ML estimates for real and hypothetical materials

Calculations on lead metasilicate [No. 221] with ML-r²SCAN yield a r2SCAN electronic dielectric constant of 5.96.
With ML-r²SCAN, we obtain for Ca2ZnSeS2 [Cmcm] a r2SCAN electronic dielectric constant of 4.92.
Calculations on the magnesium titanium tungsten oxide MgTiWO6 [No. 146] with ML-r²SCAN yield an optical permittivity ε_opt of 5.07.
Calculations on Li16Mn3Sn2Pd3Pt3O30 [No. 8] with ML-HSE06, on the structure from r²SCAN+U yield an ion-clamped dielectric constant from the HSE06 hybrid functional of 4.90.
With ML-r²SCAN, we obtain for the silver zinc chromium sulfide Ag2ZnCr2S5 [No. 8] an optical permittivity ε_opt of 8.5.
With ML-r²SCANh, we obtain for Y2Mg6Mn3W3O22 [No. 101] an optical permittivity ε_opt of 4.41.
With ML-r²SCAN, we obtain for Ag2HgGeTe2Se2 [No. 2] a r2SCAN electronic dielectric constant of 11.7.
With ML-PBE0, we obtain for CsPbBiF6 [I4mm] an optical permittivity ε_opt of 2.51.
Calculations on Ca2Mg2Ta2WO12 [No. 7] with ML-r²SCAN yield an optical permittivity ε_opt of 4.32.
With ML-r²SCAN, we obtain for RbNa2Al4Hf6N13 [No. 166] a r2SCAN electronic dielectric constant of 6.05.
With ML-HSE06, we obtain for the potassium tantalum sulfide K3TaS4 [No. 62] an optical permittivity ε_opt of 3.50.
Calculations on Al5O6(GdO3) [No. 36] with ML-HSE06 yield an optical permittivity ε_opt of 2.93.
Calculations on BaSrSn5Pb18O30 [No. 8] with ML-r²SCAN yield an optical permittivity ε_opt of 5.36.
Calculations on intermetallic Cs4Mg2PbSn [No. 38] with ML-HSE06 yield an optical permittivity ε_opt of 9.2.
Calculations on Gd2OBr4 [C2/c] with ML-r²SCAN and HSE06 yield an optical permittivity ε_opt of 3.96.
With ML-r²SCAN+U and HSE06, we obtain for SrZnSn(PO4)2 [No. 2] an optical permittivity ε_opt of 3.00.